Estimates, from a fitted model

Columns: ML-estimated formation enthalpy [eV/at.]; ML-estimated compression modulus [GPa]; ML-estimated linear thermal expansion coefficient [10⁻⁶/K]
B2(MoO4)3: -2.1 30 18.0
Se2N2O: 0.25 14 29.6
Pr2HgBr2NO5: -2.0 50 19.0
Br14Pb3Rb2: -0.9 11 33.7
SrY2NiO5 (Pnma): -3.1 140 11.6
Mn2Ga3: -0.20 90 19.0
CoBr3: -0.59 15 27.8
CrTe0.97Sb0.03: -0.36 54 7.8
Ni9S8: -0.49 110 14.4
CaSO3: -2.4 57 16.5
GeV9: -0.20 170 9.2
MoRh: -0.19 270 7.5
In4TePb3O14: -1.5 150 8.7
CaNaNb2O6F: -3.0 90 13.0
Ni2GeH2O5: -1.4 100 11.9
Ce0.2Zr0.8C (Fm-3m): -0.9 190 7.4
AsNO: -0.47 39 11.9
K6Na2NiMo4S17: -1.0 20 29.3
SrCdS2O6: -1.9 46 15.6
SrCoO2: -2.2 100 12.6
MgGe2Cu: -0.13 75 17.0
HfIn5Au: -0.27 74 16.3
TiNi2Ge: -0.57 170 13.6
Zr2N2O: -2.4 210 6.9